# Predictions of a model fitted to DFT (not first-principles results)

| Formula | Space group | Functional | Remark | Result |
|---|---|---|---|---|
| InP/In0.125Al0.6875Ga0.1875Sb heterostructure grown on AlP(001) | - | ML-HSE06 with spin–orbit coupling | this method failed a lab check | VBM of InP relative to In0.125Al0.6875Ga0.1875Sb -1.2 eV |
| SrTa3Au2 | Pmc21 | ML-DFT (r2SCAN) | - | estimated band gap 0.0 eV |
| SrGa2P2 | P63/mmc, No. 194 | ML-DFT (r2SCAN) | - | isotropic average of the lattice thermal conductivity tensor at 300 K without isotopic disorder (phonon Boltzmann equation, r2SCAN meta-GGA) 10 W/m·K |
| melt-quenched amorphous Ag6Se27Te67 | - | ML-r2SCAN+rVV10 | a learned potential made the glass | E 21 GPa |